Machine-learning estimates for known or invented materials:

I₉K₂Nb₃ [No. 14] by ML-HSE06 with spin-orbit coupling -> estimated bandgap energy 1.25 eV
B₈F₃₂GdLiMg₂ [No. 12] by ML-HSE06 -> estimated bandgap energy 8.87 eV
CoHgNi [No. 63] by ML-HSE06 -> estimated bandgap energy 0.00 eV
Al₆CrO₁₂ [No. 148] by ML-HSE06 -> estimated bandgap energy 1.84 eV
Na4MnBr20 [P21/m] by ML-HSE06+D3 -> estimated bandgap energy 1.04 eV
La₂O₇Sn₂ [No. 227] by ML-HSE06 -> estimated bandgap energy 4.36 eV
Mg6AlN5 [P63/mcm] by ML-GW (G₀W₀@r2SCAN) -> estimated bandgap energy 2.84 eV
Ba₄Br₆O [No. 186] by ML-HSE06 -> estimated bandgap energy 5.49 eV
Mg₄Mn₂O₁₅Sc₄Se [No. 5] by ML-HSE06 -> estimated bandgap energy 2.74 eV
Cl₄CrFK₂ [No. 123] by ML-HSE06 -> estimated bandgap energy 3.89 eV
Ba₃MgO₉Sb₂ [No. 164] by ML-HSE06 -> estimated bandgap energy 2.46 eV
Al₂As₄CdSn [No. 31] by ML-GW (G₀W₀@r2SCAN) -> estimated bandgap energy 1.60 eV
AsN₃Zn₂ [No. 44] by ML-HSE06 -> estimated bandgap energy 1.90 eV
As₄Cl₆F₇Rb₃S [No. 1] by ML-HSE06 -> estimated bandgap energy 4.56 eV
InPoSe₅Y₃ [No. 62] by ML-HSE06 -> estimated bandgap energy 1.16 eV
AgBaCl₆In [No. 149] by ML-HSE06 -> estimated bandgap energy 4.02 eV
Al₄As₈GeIn₂Rb₂ [No. 14] by ML-HSE06 -> estimated bandgap energy 1.32 eV
ZnCoSe2 [P-4m2] by ML-HSE06 -> estimated bandgap energy 2.64 eV
ordered CaSn₀.₅Si₀.₅P₂ [No. 82] by ML-DD-r2SCANH with spin-orbit coupling -> estimated bandgap energy 2.47 eV
CdMg₂O₂S [No. 36] by ML-DD-r2SCANH with spin-orbit coupling -> estimated bandgap energy 4.28 eV
ZrTl2O2(PO4) [C2/m] by ML-HSE06 -> estimated bandgap energy 2.72 eV
As₂Ga₂Sr [No. 166] by ML-HSE06 -> estimated bandgap energy 0.21 eV
BiF₂NaTe [No. 129] by ML-HSE06 -> estimated bandgap energy 1.09 eV
MgSe₂TeZn₂ [No. 25] by ML-G0W0 with spin-orbit coupling -> estimated bandgap energy 2.78 eV
C₃GeMgO₈Sr₃ [No. 9] by ML-GW (G₀W₀@r2SCAN) -> estimated bandgap energy 5.59 eV
Ge₁₆O₄₇PtZr₈ [No. 1] by ML-HSE06 -> estimated bandgap energy 3.49 eV
K4CdBr6 [R-3c] by ML-HSE06 -> estimated bandgap energy 4.57 eV
Cu₄FeS₄ [No. 121] by ML-HSE06 -> estimated bandgap energy 0.05 eV
Al(C4O4)(OH)·3H2O [P-1] by ML-HSE06 -> estimated bandgap energy 4.64 eV
CsTe₃YZn [No. 63] by an ML model of an optimally tuned hybrid with spin-orbit coupling -> estimated bandgap energy 2.47 eV
AlCl₃Se₂Te₄ [No. 167] by ML-HSE06+D3 -> estimated bandgap energy 1.36 eV
Ba₁₂CaCl₉Ge₂ [No. 146] by ML-HSE06 -> estimated bandgap energy 0.00 eV